Zn3InAlN4 [Pbca] / ML-r²SCAN / static k value 17